Q: What does ML-r²SCAN give for Cd dissolved in Cu at 500 K?
A: The ΔG_seg (bulk → GB) is -0.51 eV.

Q: What does ML-r²SCANh give for Cd16MoC15N32 [P1, No. 1]?
A: The estimated band-gap energy is 1.67 eV.

Task: estimate the ML-r²SCAN+rVV10 result for Pmmn Cu3Al(001) grown on P-3m1 HfS2(0001) (remark: this method failed a lab check).
Answer: interfacial work of separation 0.67 J/m²

Task: estimate the ML-r²SCAN+rVV10 result for I4/mmm SnF4(001) grown on P42/mnm MgH2(110) (remark: this method failed a lab check).
Answer: interfacial work of separation 1.32 J/m²

Task: estimate the ML model of a learned potential result for amorphous (SrO)0.49(SiO2)0.36(MgO)0.15.
Answer: mass density ρm 3.68 g/cc

Task: estimate the ML-r²SCAN with HSE06's shift result for amorphous (TeO2)0.718(Al2O3)0.282 (remark: a learned potential made the glass; this method failed a lab check).
Answer: estimated Eg (Tauc) 3.86 eV

Task: estimate the ML-r²SCAN result for amorphous Hf78Y22 (remark: a learned potential made the glass; the modulus is about 15% above a fully relaxed glass's).
Answer: E 69 GPa

Q: What does ML-HSE give for ZnGa2GeN4 [Pmn21, No. 31]?
A: The ΔHf is -0.41 eV atom⁻¹.

Task: estimate the ML-r²SCAN result for Sc5Sn3As [P63/mcm, No. 193].
Answer: plasma energy ħω_p 1.37 eV

Task: estimate the ML-r²SCAN result for Y5Si3 on Ge(111).
Answer: interface energy per unit area -0.47 J/m²

Task: estimate the ML-r²SCAN result for In in Ni at 650 K.
Answer: ΔG_seg (bulk → GB) -0.73 eV

Task: estimate the ML-r²SCAN+U result for Yb2NiRuO6 [C2/m].
Answer: ΔHf -2.39 eV atom⁻¹

Task: estimate the ML-r²SCAN+rVV10 result for amorphous Si61C10H29 (at.%, mass density 2.148 g cm⁻³) (remark: a learned potential made the glass).
Answer: energy of formation ΔEf 0.18 eV atom⁻¹

Q: What does ML-HSE give for CaIn2Se4 [Cccm, No. 66]?
A: The estimated band-gap energy is 2.50 eV.

Task: estimate the ML-r²SCAN result for Sc7Pd8(1-11) surface [P-1, No. 2].
Answer: vacuum work function 3.69 eV

Task: estimate the ML-DD-RSH-CAM result for interstitial O in SrGe2O5 [Pbam] (remark: further charges may be stable).
Answer: (+/0) donor level above the valence band 2.26 eV